Estimates, from a fitted model

compound | ML-estimated atomic volume Ω [Å³]
Ce₃Hf₃CCl₂₅ = 27.9
CaAgPO₄ = 12.89
AlSb₂O₂BrCl₄ = 25.5
Rb₂Hg₂Pd₀.₂Cu₀.₈Br₈ = 32.1
Mg3Co3Bi2O10 = 11.94
ErNa₃Sb₂ = 27.2
Nd₀.₃Ce₀.₇HF₁₀B₂ = 12.73
KAgAl₃ = 22.0
AlH₆N₂Cl₃ = 13.49
CsSmSe₃ = 32.7
TmGa₂Pd₂ = 17.55
H6C6SeBr2 = 13.59
ErCoH₄C₆ClO₆ = 13.02
BaCaTbYO5 = 15.63
La₄ZnNd (#216) = 33.2
RbLaSnS4 = 28.8
K₃AsO₃ = 19.59
CsKBr₂ = 40.1
KBa2HSe2O7 = 17.00
AgBaFS = 21.0
Sm₀.₉₉Gd₀.₀₁SeCl = 25.0
MgSn2 = 25.5
AlBH₅C₅Cl₆O = 17.19
Fe₃Bi(SeO₃)₂O₂I = 15.55